Surrogate-model predictions

Q: What does ML-r2SCAN+rVV10 give for Fm-3m ScSb(100) on Pm-3m MgAu(110)?
A: The ideal work of separation is 1.19 J m-2.

Q: What does ML-r2SCAN+rVV10 give for PtIn2 (110) deposited on KMgH3 (110) (remark: this method failed a lab check: work of separation)?
A: The ideal work of separation is 0.99 J m-2.

Q: What does ML-r2SCAN+rVV10 give for Ti3AlC2 (0001) deposited on SrO (100) (remark: this method failed a lab check: work of separation)?
A: The ideal work of separation is 0.87 J m-2.

Q: What does ML-r2SCAN+rVV10 give for MnPd (101) deposited on Ag (100)?
A: The ideal work of separation is 2.36 J m-2.